Calculated results with some random noise added

Substitutional Mg on the Si sublattice paired with a F_i interstitial in quartz (SiO2) in P3221 was studied in approximate HSE06 (remark: Mg_Si–F_i(0) can rearrange into a lower defect; Mg_Si–F_i(-1) can rearrange into a lower defect; Mg_Si–F_i can rearrange into a lower defect), where its 0/-1 thermodynamic level (from VBM) equals 1.96 eV.